Properties predicted by machine learning for possibly hypothetical materials (not calculations):

* Ba2Sr6ZnCo in Pm-3m: ML-r2SCAN cohesive energy E_c 2.08 eV atom⁻¹